ML estimates for known or invented materials:

With ML-r²SCAN+rVV10, we obtain for P-3m1 MgBe2N2(10-11) on P6/mmm TiB2(10-11) a shortest distance across the interface of 1.71 Å.
With ML-r²SCAN+rVV10, we obtain for bcc Cs(110) on a cubic Lu₂O₃(110) substrate a shortest distance across the interface of 2.85 Å.
Calculations on cubic TiRu(110) on an AcHg(110) (Pm-3m) substrate with ML-r²SCAN+rVV10 yield a shortest distance across the interface of 2.80 Å.
Calculations on hexagonal WSe₂(0001) on a cubic BeSe(110) substrate with ML-r²SCAN+rVV10 yield a shortest distance across the interface of 3.60 Å.
Calculations on trirutile ZnSb₂O₆(101) on a cubic Si(100) substrate with ML-r²SCAN+rVV10 yield a shortest distance across the interface of 1.61 Å.
Calculations on Pnma Sb2Se3(100) on F-43m BN(110) with ML-r²SCAN+rVV10 yield a shortest distance across the interface of 2.60 Å.
With ML-r²SCAN+rVV10, we obtain for trigonal TiSe₂(0001) on a cubic Y₃Al₅O₁₂(110) substrate a shortest distance across the interface of 2.57 Å.
Calculations on F-43m InSb(110) on F-43m SiC(111)B with ML-r²SCAN+rVV10 yield a shortest distance across the interface of 2.15 Å.